Within ML-r²SCAN+rVV10, Al(001) on OsB2(110) (ruthenium diboride structure) (remark: this method failed a lab check) is found to have a work of adhesion (capped at twice the metal surface energy) of 2.30 J/m^2.
CaLaN (P4/nmm) was studied in ML-r²SCAN+rVV10, where its magnetic moment per atom equals 0.003 μB per atom.